These calculated values have been blurred a little, so none is exact.

Within approximate DFT-HSE06, the highest TS energy among impurity hops for diffusion of Zn-site Be via Zn vacancies in ZnS (No. 216, zinc-blende, charge state -2) comes to about 1.69 eV.
If you need the highest TS energy among impurity hops for diffusion of Sn-site La via Sn vacancies in SnO2 (No. 136, rutile, charge state -5) (remark: The guest and the vacancy have formal charges of one sign, so they may repel, and be kept together only by the definition), approximate DFT-HSE06 gives 1.4 eV.
At the approximate DFT-HSE06 level, the highest TS energy among impurity hops for diffusion of Se-site Cl via Se vacancies in ZnSe (No. 216, zinc-blende, charge state +3) (remark: The guest and the vacancy have formal charges of one sign, so they may repel, and be kept together only by the definition) is 0.90 eV.
The table lists the approximate DFT-HSE06 highest TS energy among impurity hops for diffusion of O-site F via O vacancies in Al2O3 (No. 167, corundum, charge state +1) (remark: At the highest saddle the closed shell isn't the lowest electronic state) as 4.17 eV.
Question: For Zr migration by the vacancy mechanism in Al2O3 (R-3c, corundum, on Al's site, paired with a vacancy of Al, charge -2), what is the highest TS energy among impurity hops in approximate DFT-HSE06? Answer: 2.06 eV.
In this work, the highest TS energy among impurity hops for diffusion of In-site La via In vacancies in In2O3 (No. 206, bixbyite, charge state -3) at the approximate DFT-HSE06 level is about 1.6 eV.
Within the approximate DFT-r2SCAN approximation, the highest TS energy among impurity hops for diffusion of Co-site Ru via Co vacancies in CoSi2 (No. 225, fluorite-type) takes the value 2.51 eV.
The table lists the approximate DFT-HSE06 highest TS energy among impurity hops for diffusion of Si-site Sn via Si vacancies in SiC (No. 216, 3C, charge state -1, unpaired electrons: 1) (remark: The final single points moved r2SCAN's barrier by -0.13 eV, so it depends on the k-points, or on which electronic state a run finds; At the lowest form or the saddle a carrier is only weakly bound, and spreads over much of the supercell) as 3.66 eV.
Property: highest TS energy among impurity hops; system: F migration by the vacancy mechanism in ZrN (Fm-3m, rock-salt, on N's site, paired with a vacancy of N); approximate DFT-r2SCAN value: about 1.0 eV.
Estimated highest TS energy among impurity hops for diffusion of Ni-site Ga via Ni vacancies in NiSi (No. 62, orthorhombic) (approximate DFT-r2SCAN): 1.51 eV.
In the approximate DFT-HSE06 description of diffusion of Hf-site Sc via Hf vacancies in HfO2 (No. 29, polar orthorhombic, charge state -5) (remark: The guest and the vacancy have formal charges of one sign, so they may repel, and be kept together only by the definition; The r2SCAN search in 96 sites also met a path whose top is at only about 2.2 eV), the highest TS energy among impurity hops is 1.39 eV.
